trigonal Dy<sub>2</sub>CF<sub>2</sub> (P-3m1) by ML-rev-vdW-DF2 → heat of formation -2.6 eV per atom
orthorhombic Ni<sub>2</sub>SiP (Pbca) by ML-r²SCAN+rVV10 → heat of formation -0.4 eV per atom